Surrogate-model predictions

CoSi(100) on a MgH2(110) substrate by ML-r2SCAN+rVV10 (remark: this method failed a lab check: work of separation) => work of separation per unit area 1.52 J/m²
La10Si8O3(10-10) on an InTe(100) substrate by ML-r2SCAN+rVV10 => work of separation per unit area 1.3 J/m²
CsBr(110) on a CrSi2(10-10) substrate by ML-r2SCAN+rVV10 => work of separation per unit area 1.04 J/m²
Ca2ZnN2(001) on a ScNiSb(110) substrate by ML-r2SCAN+rVV10 => work of separation per unit area 1.19 J/m²
Fm-3m TbAs(100) on Fd-3m Pd13Te3(100) by ML-r2SCAN+rVV10 => work of separation per unit area 2.1 J/m²
Fm-3m Pd(100) on Fm-3m CaO(100) by ML-r2SCAN+rVV10 (remark: this method failed a lab check: work of separation) => work of separation per unit area 1.22 J/m²
Fm-3m Au(110) on Fd-3m Ge(110) by ML-r2SCAN+rVV10 (remark: this method failed a lab check: work of separation) => work of separation per unit area 2.03 J/m²
Sr2TiO4(001) on a KNbO3(100) substrate by ML-r2SCAN+rVV10 => work of separation per unit area 0.56 J/m²
Li(110) on an Al(111) substrate by ML-r2SCAN+rVV10 => work of separation per unit area 1.47 J/m²
K2Se3(110) on an AlGaN2(010) [wurtzite (10-10)] substrate by ML-r2SCAN+rVV10 => work of separation per unit area 0.63 J/m²
Sb2Te2Se(0001) on a CdAs2(100) substrate by ML-r2SCAN+rVV10 => work of separation per unit area 0.4 J/m²
P21/c HfO2(10-1) on I41/a SrZnF4(101) by ML-r2SCAN+rVV10 => work of separation per unit area 1.65 J/m²
Re(10-10) on a NbB2(0001) substrate by ML-r2SCAN+rVV10 => work of separation per unit area 6.02 J/m²
Ca(001)/LaInO3(010) interface by ML-r2SCAN+rVV10 (remark: this method failed a lab check: a work of adhesion's change between two substrates) => interface separation energy 3.39 J/m²
ScPd3(110) on a V3Sb(110) substrate by ML-r2SCAN+rVV10 => work of separation per unit area 4.83 J/m²
Pnma Ca2Sn(100) on P-1 Ca2V2O7(100) by ML-r2SCAN+rVV10 => work of separation per unit area 1.4 J/m²
TaAs(103) on a Ti(10-11) substrate by ML-r2SCAN+rVV10 => work of separation per unit area 3.98 J/m²
Sn(101) on an IrGe(001) substrate by ML-r2SCAN+rVV10 => work of separation per unit area 2.03 J/m²
AuZn(110) on a TiN(100) substrate by ML-r2SCAN+rVV10 => work of separation per unit area 1.45 J/m²
Cu2O(110) on a LiI(110) substrate by ML-r2SCAN+rVV10 => work of separation per unit area 1.18 J/m²
TaO2(110) on a WN(10-10) substrate by ML-r2SCAN+rVV10 => work of separation per unit area 1.78 J/m²
hexagonal NbN(10-11) on a Cr(111) substrate by ML-r2SCAN+rVV10 => work of separation per unit area 3.88 J/m²
TaMoN(001) on a V3S(110) substrate by ML-r2SCAN+rVV10 => work of separation per unit area 3.43 J/m²
MoN(11-20) on an OsP2(010) substrate by ML-r2SCAN+rVV10 (remark: this method failed a lab check: work of separation) => work of separation per unit area 2.98 J/m²